Estimates for ideal, clean interfaces

formula; theory; remark; work of separation W_sep [J/m2]
cubic TaC(100)/orthorhombic SrSn(001) stack; ML-r²SCAN+rVV10; -; 1.07
B2 ThTe(111)/rhombohedral YOF(0001) stack; ML-r²SCAN+rVV10; this method failed a lab check: work of separation; 0.81
Sc(0001) on top of TiSi₂(111) (C54 type); ML-r²SCAN+rVV10; this method has passed no lab check, and failed one on pairs that react; 3.33
ζ-Fe2N-type W₂C(010)/rhombohedral Cs₂O(0001) stack; ML-r²SCAN+rVV10; this method failed a lab check: work of separation; 0.74